1. Pm-3m RuAl(110) on R-3c TeO3(01-12): ML-r2SCAN+rVV10 (remark: this method failed a lab check) work of separation W_sep 4.4 J m⁻²
2. cubic Th3P4 (100) on top of cubic KBr (100): ML-r2SCAN+rVV10 (remark: this method failed a lab check) work of separation W_sep 0.6 J m⁻²
3. La4MgPdAu9 (space group I4): ML-r²SCAN bulk resistivity at room temperature 31 micro-ohm cm
4. cubic LiCl (100)/cubic BaSnO3 (110) interface: ML-r2SCAN+rVV10 with HSE06 band edges valence band step from BaSnO3 to LiCl 0.0 eV